β-Cs₂SO₄ by ML-r²SCAN -> reflectance below the gap 0.0492
EuB₃H₁₂ [Fm3̄c] by ML-r²SCAN -> reflectance below the gap 0.076
HfCaGe₃O₉ [P6̄c2] by ML-HSE -> reflectance below the gap 0.071
Mn₂Zr₃PuCa₂O₁₂ [P2] by ML-r2SCAN+U and HSE06 -> reflectance below the gap 0.123
BaCaS₂O₈ [P3̄m1] by ML-HSE -> reflectance below the gap 0.0463
VAlAc₂O₆ [C2/m] by ML-HSE -> reflectance below the gap 0.127
Ga₃AlLa₄O₁₂ [R3̄] by ML-HSE -> reflectance below the gap 0.123
NaDyC₂O₆ [C2/c] by ML-HSE -> reflectance below the gap 0.0575
LaAgSe₂O₈ [P4₂/mcm] by ML-r²SCAN -> reflectance below the gap 0.082
BaAg2GeSeTe3 [P1] by ML-r2SCAN and r2SCAN+rVV10 -> reflectance below the gap 0.257
Sc₂Sr₃Te₅S₁₀ [P1̄] by ML-r²SCAN -> reflectance below the gap 0.262
MoSi₃P₄ [I4̄2m] by ML-r²SCAN -> reflectance below the gap 0.350
Mg7CaPt2O12 [R32] by ML-HSE -> reflectance below the gap 0.105
LiBaZr2F11 [I4/m] by ML-HSE -> reflectance below the gap 0.0455
Re₂Lu₆Ge₆O₂₅ [P1] by ML-HSE -> reflectance below the gap 0.108
LaCsO₂ [R3̄m] by ML-r²SCAN -> reflectance below the gap 0.105
SbVO₅ [P2₁2₁2₁] by ML-r²SCAN -> reflectance below the gap 0.103
TcZr₇Pb₈O₂₄ [R3] by ML-HSE -> reflectance below the gap 0.156
Hg₂AsCl₂ [C2/m] by ML-HSE -> reflectance below the gap 0.183
Ag6NbVS8 [P-4m2] by ML-r2SCAN and r2SCAN+rVV10 -> reflectance below the gap 0.151
CdY₇F₂₃ [Pm] by ML-HSE -> reflectance below the gap 0.0450
RaMn2O(PO4)2 [C2] by ML-r2SCAN+U and HSE06 -> reflectance below the gap 0.078
Na2Ti(IO3)6 [P63/m] by ML-r²SCAN -> reflectance below the gap 0.113
CaSnS₃O₁₂ [R3c] by ML-r²SCAN -> reflectance below the gap 0.0476